Approximate values from a learned model.

## Si₂₇.₇Ba₁₃.₇O₃₇.₅N₂₁.₁ glass
ML-DFT (r2SCAN) results
remark: a learned potential made the glass
εs: 10.2

## niobium (Nb), dilute Sn dopant
ML-DFT (r2SCAN) results
enthalpy of dissolution of the solute from its elemental form: -0.80 eV

## TlLiZrS₃ (space group Cmcm, No. 63), (0 1 0)-oriented surface
ML-DFT (r2SCAN) results
ionization potential: 4.85 eV

## AlₓGa₁₋ₓN (x = 0.5)/AlSb heterostructure (substrate: Al₀.₀₆₂₅Ga₀.₉₃₇₅N(0001))
ML-HSE06 with spin–orbit coupling results
remark: this method failed a lab check
conduction band discontinuity ΔEc (positive if higher in AlSb): -0.53 eV

## Rh₂ScSb (space group P2/m, No. 10), (0 0 1)-oriented surface
ML-DFT (r2SCAN) results
work function Φ: 4.22 eV

## C₁₀H₁₈ (space group P2₁/c, No. 14), C-on-H antisite (CH)
ML-hybrid DFT (HSE06) results
remark: further charges may be stable
transition level ε(-/0) measured from the VBM: 4.32 eV

## Hg2ZnS3 (space group Cmc21)
ML-DFT (r2SCAN) results
optical dielectric constant calculated with r2SCAN: 7.74

## Ti₂Ta₂C₃O (space group R-3m, No. 166)
ML-DFT (r2SCAN) results
E_form: -1.27 eV per atom

## BaCuSi2P3 (space group P21/m)
ML-hybrid DFT (HSE06) results
predicted band gap: 1.06 eV

## SnTaWO₇ (space group P3m1, No. 156)
ML-DFT (r2SCAN) results
rigidity modulus: 49 GPa

## In₀.₇₅Ga₀.₂₅As₀.₅P₀.₅/Al₀.₇₅Ga₀.₂₅As₀.₃₁₂₅Sb₀.₆₈₇₅ heterostructure (substrate: InP(001))
ML-HSE06 with spin–orbit coupling results
remark: this method failed a lab check
valence band discontinuity ΔEv (positive if higher in In₀.₇₅Ga₀.₂₅As₀.₅P₀.₅): -0.48 eV

## BaGaF₅ (space group P2₁, No. 4)
ML-DFT (r2SCAN) results
predicted band gap: 7.03 eV

## YCu₅ (space group Cm, No. 8)
ML-DFT (r2SCAN) results
E_form: -0.16 eV per atom

## Fe₂W₂MoO₁₂ (space group P2₁/c, No. 14)
ML-r2SCAN+U results
E_form: -1.96 eV per atom

## tin (Sn) (space group I4₁/amd, No. 141), dilute Ir dopant
ML-DFT (r2SCAN) results
enthalpy of dissolution of the solute from its elemental form: 0.24 eV

## Sr₂ScInO₅ (space group Ima2, No. 46)
ML-r2SCAN+rVV10 results
predicted band gap: 2.50 eV